Estimated by a model fitted to DFT

ML-predicted r²SCAN+rVV10 gives CaGa4O7(100) covered by KErTe2(10-14) a work of interfacial separation of 1.18 J/m2.
ML-predicted r²SCAN+rVV10 gives Pm-3m SmRh(100) on P42/mnm RuO2(101) a work of interfacial separation of 4.46 J/m2.
ML-predicted r²SCAN+rVV10 gives Ge2As2Te5(0001) covered by hexagonal Co(10-10) (remark: this method failed a lab check: work of separation) a work of interfacial separation of 1.48 J/m2.
ML-predicted r²SCAN+rVV10 predicts that trigonal La2O3(0001) covered by Cu2MgSiSe4(010) has a work of interfacial separation of 0.73 J/m2.
ML-predicted r²SCAN+rVV10 gives BaSiF6(10-10) covered by Pt(110) (remark: this method failed a lab check: work of separation) a work of interfacial separation of 0.35 J/m2.
ML-predicted r²SCAN+rVV10 predicts that Fm-3m SrS(100) on P63/mmc WS2(0001) has a work of interfacial separation of 0.32 J/m2.
ML-predicted r²SCAN+rVV10 predicts that LuN(100) covered by Ba2HfS4(001) has a work of interfacial separation of 0.6 J/m2.
ML-predicted r²SCAN+rVV10 predicts that Ag(001)/YSi(010) (remark: this method has passed no lab check, and failed one on pairs that react) has a work of separation (WoS) of 1.8 J/m2.
ML-predicted r²SCAN+rVV10 predicts that PtCoO2(01-12) covered by TaRu(101) has a work of interfacial separation of 3.71 J/m2.
ML-predicted r²SCAN+rVV10 gives Sc(0001)/TiB(210) (remark: this method has passed no lab check, and failed one on pairs that react) a work of separation (WoS) of 3.29 J/m2.
ML-predicted r²SCAN+rVV10 predicts that Fm-3m YSe(100) on P6/mmm YCo5(0001) has a work of interfacial separation of 2.6 J/m2.
ML-predicted r²SCAN+rVV10 predicts that YAg(100) covered by BaAg5(10-10) has a work of interfacial separation of 2.57 J/m2.
ML-predicted r²SCAN+rVV10 gives PdTe2(0001) covered by Sc5Ge3(0001) a work of interfacial separation of 2.3 J/m2.
ML-predicted r²SCAN+rVV10 predicts that NaF(100) covered by CrO2(100) (remark: this method failed a lab check: work of separation) has a work of interfacial separation of 0.54 J/m2.
ML-predicted r²SCAN+rVV10 predicts that CdSnAs2(110) covered by BaPd(010) (remark: this method failed a lab check: work of separation) has a work of interfacial separation of 1.19 J/m2.
ML-predicted r²SCAN+rVV10 gives AlF3(0001) covered by LuPd(110) (remark: this method failed a lab check: work of separation) a work of interfacial separation of 1.61 J/m2.
ML-predicted r²SCAN+rVV10 predicts that Im-3m Li(111) on P4mm PbTiO3(100) (remark: this method failed a lab check: work of separation) has a work of interfacial separation of 1.83 J/m2.
ML-predicted r²SCAN+rVV10 gives ZnAl2Te4(100) covered by BaHCl(001) a work of interfacial separation of 0.16 J/m2.
ML-predicted r²SCAN+rVV10 predicts that NaYS2(0001) covered by Ca(111) (remark: this method failed a lab check: work of separation) has a work of interfacial separation of 0.6 J/m2.
ML-predicted r²SCAN+rVV10 gives Cu2CdGeTe4(001) covered by HoHg(110) (remark: this method failed a lab check: work of separation) a work of interfacial separation of 1.71 J/m2.
ML-predicted r²SCAN+rVV10 predicts that MgSe(100) covered by NiB(111) (remark: this method failed a lab check: work of separation) has a work of interfacial separation of 0.54 J/m2.
ML-predicted r²SCAN+rVV10 gives LuNiSb(110) covered by Pt(111) (remark: this method failed a lab check: work of separation) a work of interfacial separation of 3.58 J/m2.
ML-predicted r²SCAN+rVV10 gives Ta(100) covered by Ta3S2(010) a work of interfacial separation of 2.21 J/m2.
ML-predicted r²SCAN+rVV10 predicts that tetragonal BaTiO3(100) covered by VP(10-10) (remark: this method failed a lab check: work of separation) has a work of interfacial separation of 1.17 J/m2.